Neither calculated nor measured, every value below is a machine-learned model's estimate of what the named method would find. Some random noise has been added.

The ML-estimated HSE06 number for the Eb (positive means attraction) for neutral defects of a vanadium substitutional on Si adjacent to interstitial Ru in zinc-blende Si0.5Ge0.5 (F-43m, No. 216, long-range-ordered alloy) is about 1.6 eV.
The table lists the ML-estimated HSE06 binding energy (positive if they attract) (between neutral defects) for a nearest-neighbor Sᵢ–Sᵢ pair in diamond-cubic Ge as 0.39 eV.
The ML-estimated HSE06 prediction for the complex binding energy (positive = bound) for neutral defects of the (Ga_Ge–Ag_Ge) defect complex in germanium is about 0.3 eV.
For a system consisting of a Ca_Ge-B_i pair in Ge, the ML-estimated HSE06 binding energy (positive if they attract) (between neutral defects) is 3.55 eV.
This section concerns a cluster of two As and one Te substituted next to a vacancy in diamond-cubic Ge (Fd-3m) (remark: all defects neutral), whose cumulative binding energy in ML-estimated HSE06 is about 5.96 eV.
When Pt on Si's site next to Sr on Si's site in zinc-blende SiGe (F-43m, an ordered alloy) is treated with ML-estimated HSE06, the E_bind (neutral pair from neutral constituents, energy cost of separating the pair) is 0.7 eV.
ML-estimated HSE06 binding energy of the complex for neutral defects (energy cost of separating the pair) for the aluminum-indium pair (Al_Ge–In_Ge) in α-germanium: about 0.2 eV.
This section concerns the Fe_Si–Te_Si complex in elemental silicon-I, whose Eb (energy released on pairing) for neutral pair from neutral constituents in ML-estimated HSE06 is 2.4 eV.
For the Liᵢ-S_Ge associate in zinc-blende GeSi (ordered alloy), the association energy (isolated defects minus complex) for neutral pair from neutral constituents expected from ML-estimated HSE06 is about 0.2 eV.
If you need the pairing energy for neutral defects (> 0 is attractive) for the Ni_Si-Co_i complex in zinc blende SiGe (F-43m, an ordered alloy), ML-estimated HSE06 gives 1.37 eV.
With ML-estimated HSE06, the binding energy Eb (positive = bound) for neutral defects for the magnesium-yttrium pair (MgSi–YSi) in zinc-blende SiGe (an ordered alloy) is about 0.6 eV.
The short answer is that the ML-estimated HSE06 association energy (isolated defects minus complex) for neutral pair from neutral constituents for Fe incorporated on the Ge sublattice complexed with Sr incorporated on the Ge sublattice (FeGe–SrGe) in zinc-blende Si₀.₅Ge₀.₅ (ordered alloy) is 1.2 eV.
In this work, the binding energy (positive means attraction) for neutral defects for a zirconium-on-germanium substitution paired with a bromine-on-germanium substitution in zincblende Si0.5Ge0.5 (an ordered alloy) at the ML-estimated HSE06 level is 1.3 eV.
The ML-estimated HSE06 binding energy of the added interstitial for α-Ge containing a single gold interstitial attached to the C2V cluster (remark: all defects neutral) is about 4.99 eV.
Our ML-estimated HSE06 estimate of the binding energy (positive if they attract) (between neutral defects) for interstitial Ni adjacent to interstitial F in zincblende Si0.5Ge0.5 (long-range-ordered alloy) is 1.0 eV.
